Estimates for ideal, clean interfaces

According to estimated r2SCAN+rVV10, a LaMg3(100)/Bi(01-12) stack has a work of separation of 1.69 J/m².
At the estimated r2SCAN+rVV10 level, a Sb2Te(0001)/BaCu2O2(100) stack (remark: this method failed a lab check: work of separation) shows a work of separation of 0.55 J/m².
According to estimated r2SCAN+rVV10, C2/m CoGe(001) on Fm-3m NdS(100) has a work of separation of 2.33 J/m².
According to estimated r2SCAN+rVV10, a Mo2C(010)/NdCd(111) stack has a work of separation of 3.44 J/m².
According to estimated r2SCAN+rVV10, P-3m1 Ti2O(0001) on R-3c CaCO3(10-11) (remark: this method failed a lab check: work of separation) has a work of separation of 1.1 J/m².
At the estimated r2SCAN+rVV10 level, an Os(10-11)/TiN(100) stack shows a work of separation of 3.01 J/m².
According to estimated r2SCAN+rVV10, a Pt(100)/AgLaOS(001) stack (remark: this method failed a lab check: work of separation) has a work of separation of 2.3 J/m².
According to estimated r2SCAN+rVV10, P21/c BaO2H2(001) on Pmn21 Cu2HgSiSe4(010) has a work of separation of 0.59 J/m².
At the estimated r2SCAN+rVV10 level, a CrO2(101)/CrB4(100) stack shows a work of separation of 3.45 J/m².
At the estimated r2SCAN+rVV10 level, Pmmn Cu3Al(001) on P6/mmm TiB2(10-11) shows a work of separation of 3.28 J/m².
According to estimated r2SCAN+rVV10, an YbHg(110)/tetragonal GeO2(110) stack (remark: this method failed a lab check: work of separation) has a work of separation of 2.47 J/m².
At the estimated r2SCAN+rVV10 level, an Er(0001)/hexagonal MoTe2(0001) stack (remark: this method failed a lab check: work of separation) shows a work of separation of 1.85 J/m².
According to estimated r2SCAN+rVV10, Im-3m Mo(110) on Fm-3m Pb(100) has a work of separation of 2.35 J/m².
At the estimated r2SCAN+rVV10 level, a NiCl2(0001)/Xe(100) stack shows a work of separation of 0.16 J/m².
According to estimated r2SCAN+rVV10, a Hf5Al3N(10-10)/TlBr(110) stack (remark: this method failed a lab check: work of separation) has a work of separation of 0.9 J/m².
At the estimated r2SCAN+rVV10 level, P63mc AlN(10-10) on Pmmm KAuO2(011) shows a work of separation of 1.49 J/m².
According to estimated r2SCAN+rVV10, a WSi2(101)/tetragonal ZrO2(100) stack (remark: this method failed a lab check: work of separation) has a work of separation of 1.27 J/m².
At the estimated r2SCAN+rVV10 level, an Al(111)/Sn(100) stack shows a work of separation of 1.23 J/m².
At the estimated r2SCAN+rVV10 level, a PtSi(100)/LiCoO2(10-14) stack (remark: this method failed a lab check: work of separation) shows a work of separation of 2.21 J/m².
At the estimated r2SCAN+rVV10 level, P-3m1 Zr5Te6(11-20) on R-3m KDyS2(0001) (remark: this method failed a lab check: work of separation) shows a work of separation of 0.34 J/m².
According to estimated r2SCAN+rVV10, a MgSe(100)/InS(100) stack has a work of separation of 0.53 J/m².
According to estimated r2SCAN+rVV10, a Rb2Se(110)/ZnF2(100) stack has a work of separation of 0.82 J/m².
According to estimated r2SCAN+rVV10, an Os(0001)/rhombohedral Al2O3(0001) stack (remark: this method failed a lab check: work of separation) has a work of separation of 2.12 J/m².
At the estimated r2SCAN+rVV10 level, a RbDyS2(0001)/K2PtS2(011) stack shows a work of separation of 0.48 J/m².